Machine-learning estimates, not calculations

[ML-estimated r2SCAN+rVV10] LuPd(110) (Pm-3m)/Na(110) (Im-3m) interface: work of interfacial separation = 0.99 J m⁻²
[ML-estimated r2SCAN+rVV10] P63mc AlN(11-20) on R-3 ZnSnF6(01-12): work of interfacial separation = 2.38 J m⁻²
[ML-estimated r2SCAN+rVV10] Sb(0001) (R-3m)/CaWO4(112) (I41/a) interface (remark: this method failed a lab check: work of separation): work of interfacial separation = 0.34 J m⁻²
[ML-estimated r2SCAN+rVV10] F-43m BeS(100) on Fm-3m CdO(100): work of interfacial separation = 1.91 J m⁻²
[ML-estimated r2SCAN+rVV10] NdB6(111) (Pm-3m)/Pb(110) (Fm-3m) interface: work of interfacial separation = 0.83 J m⁻²
[ML-estimated r2SCAN+rVV10] Ti2O3(01-12) (R-3c)/InGa3N4(010) (Cm) [wurtzite (11-20)] interface (remark: this method failed a lab check: work of separation): work of interfacial separation = 2.67 J m⁻²
[ML-estimated r2SCAN+rVV10] Pm-3n V3Ge(100) on Fm-3m NaF(100) (remark: this method failed a lab check: work of separation): work of interfacial separation = 0.91 J m⁻²
[ML-estimated r2SCAN+rVV10] NbO(100) (Pm-3m)/NbRu(101) (P4/mmm) interface: work of interfacial separation = 4.7 J m⁻²
[ML-estimated r2SCAN+rVV10] Hf2Si(001) (I4/mcm)/Ti2O(10-10) (P-3m1) interface: work of interfacial separation = 4.19 J m⁻²
[ML-estimated r2SCAN+rVV10] Fm-3m Ir(110) on Fm-3m Al(110): work of interfacial separation = 6.65 J m⁻²
[ML-estimated r2SCAN+rVV10] NiSi2(111) (Fm-3m)/SiC2N4(110) (Pn-3m) interface (remark: this method failed a lab check: work of separation): work of interfacial separation = 0.58 J m⁻²
[ML-estimated r2SCAN+rVV10] ScRh3(100) (Pm-3m)/ThCl4(001) (I41/amd) interface (remark: this method failed a lab check: work of separation): work of interfacial separation = 1.05 J m⁻²
[ML-estimated r2SCAN+rVV10] NiAl(110) (Pm-3m)/Ta(100) (Im-3m) interface: work of interfacial separation = 3.7 J m⁻²
[ML-estimated r2SCAN+rVV10] LiTaO3(11−20) with a Mo(110) overlayer (remark: this method failed a lab check: a work of adhesion's change between two substrates): work of separation (WoS) = 2.1 J m⁻²
[ML-estimated r2SCAN+rVV10] Nb5N6(0001) (P63/mcm)/TaS2(0001) (P63/mmc) interface: work of interfacial separation = 2.44 J m⁻²
[ML-estimated r2SCAN+rVV10] Pt2Ge(10-10) (P-62m)/Zr3Al3C5(0001) (P63/mmc) interface: work of interfacial separation = 3.39 J m⁻²
[ML-estimated r2SCAN+rVV10] YGe3(021) (Cmcm)/Cr(110) (Im-3m) interface: work of interfacial separation = 2.75 J m⁻²
[ML-estimated r2SCAN+rVV10] HoTe(100) (Fm-3m)/V5Si3(100) (I4/mcm) interface: work of interfacial separation = 2.2 J m⁻²
[ML-estimated r2SCAN+rVV10] P63/mmc CuAlO2(11-20) on P63/mmc MoS2(0001): work of interfacial separation = 0.46 J m⁻²
[ML-estimated r2SCAN+rVV10] YIr2(100) (Fd-3m)/Si3Ge(112) (P-4m2) [diamond structure (110)] interface (remark: this method failed a lab check: work of separation): work of interfacial separation = 3.87 J m⁻²
[ML-estimated r2SCAN+rVV10] TaN-terminated ε-TaN-structured TaN(0001) with a Sr(111) overlayer (remark: this method has passed no lab check, and failed one on pairs that react): work of separation (WoS) = 2.84 J m⁻²
[ML-estimated r2SCAN+rVV10] NiTe2(0001) (P-3m1)/Pd3S(001) (Cmcm) interface: work of interfacial separation = 1.67 J m⁻²
[ML-estimated r2SCAN+rVV10] TiN(100) (Fm-3m)/Li(100) (Im-3m) interface: work of interfacial separation = 1.46 J m⁻²
[ML-estimated r2SCAN+rVV10] IrGe4(10-11) (P3121)/ScN(100) (Fm-3m) interface (remark: this method failed a lab check: work of separation): work of interfacial separation = 1.47 J m⁻²
[ML-estimated r2SCAN+rVV10] P-3m1 Ti2O(01-11) on Fd-3m NdMg2(110): work of interfacial separation = 2.09 J m⁻²
[ML-estimated r2SCAN+rVV10] HfS2(0001) (P-3m1)/FeSe2(001) (Pnnm) interface: work of interfacial separation = 0.35 J m⁻²
[ML-estimated r2SCAN+rVV10] PbClF(001) (P4/nmm)/NaTmS2(10-14) (R-3m) interface: work of interfacial separation = 0.65 J m⁻²
[ML-estimated r2SCAN+rVV10] TiSi2(001) (Cmcm)/Fe2B(101) (I4/mcm) interface: work of interfacial separation = 3.71 J m⁻²
[ML-estimated r2SCAN+rVV10] C(110) (Fd-3m)/B(11-20) (R-3m) interface: work of interfacial separation = 3.9 J m⁻²
[ML-estimated r2SCAN+rVV10] Ir3Si(001) (I4/mcm)/Mo(100) (Im-3m) interface: work of interfacial separation = 5.84 J m⁻²
[ML-estimated r2SCAN+rVV10] NiAl(110) (Pm-3m)/InGaAs2(100) (P-4m2) [zincblende (110)] interface (remark: this method failed a lab check: work of separation): work of interfacial separation = 1.59 J m⁻²
[ML-estimated r2SCAN+rVV10] Cu2ZnGeS4(110) (I-42m)/ZrO2(110) (Fm-3m) interface: work of interfacial separation = 0.89 J m⁻²